Output of a DFT surrogate (not calculations):

Q: What does ML-r²SCAN give for rhombohedral Li2Pb(OH)6 in No. 148?
A: The electronic permittivity is 3.05.

Q: What does ML-r²SCAN and r²SCAN+rVV10 give for HgCd2BeTe4 in P21?
A: The electronic permittivity is 8.4.